compound; symmetry; case; functional; remark; result
ScNiRu2N; P4/mmm; -; ML-DFT-r2SCAN; -; free-carrier plasma frequency 3.4 eV
monolayer ZrNCl on CoSi2(111); -; -; ML-r²SCAN+rVV10; -; unrelaxed W_sep 0.3 J/m²
ZnP2O6; P21/c; -; ML-DFT-r2SCAN; -; high-frequency relative permittivity 2.7
barium magnesium arsenide (BaMg2As2); I4/mcm; (112) slab; ML-r²SCAN+rVV10; -; valence band maximum below the vacuum level 4.0 eV
AuSn4(110) (Ccce) on top of silver indium telluride (001) (I-42d); -; -; ML-r²SCAN+rVV10; this method failed a lab check; separation work 0.8 J/m²
BL CoSb2O3Br2; -; -; ML-r²SCAN+rVV10; this method failed a lab check; interfacial work of separation 0.25 J/m²
intermetallic LaPd2In2; I4/mmm; -; ML-DFT-r2SCAN; -; resistivity ρ at 300 K 32 μΩ cm
Ge39Se50As11 glass; -; -; ML-r²SCAN+rVV10; a learned potential made the glass; elastic modulus (E) 25 GPa